Machine-learning estimates for materials that may not exist (not first-principles results).

ML-r2SCAN with HSE06's shift gives amorphous Al63Fe37 oxynitride with 42% N (remark: a learned potential made the glass; this method failed a lab check) a predicted optical band gap (Tauc) of 3.52 eV.